Cu3Au(111)/Nb2C(01−11) / ML-r2SCAN+rVV10 (remark: this method failed a lab check) / work of separation: 3.13 J/m²
Pb(001) on Pd-ended PdCoO2(0001) (delafossite structure) / ML-r2SCAN+rVV10 (remark: this method failed a lab check) / work of separation: 3.19 J/m²